Surrogate-model predictions

{"compound": "monoclinic HfO2", "system": "Y on Hf's site next to interstitial O", "method": "estimated HSE06", "binding energy evaluated at mid-gap [eV]": -0.07}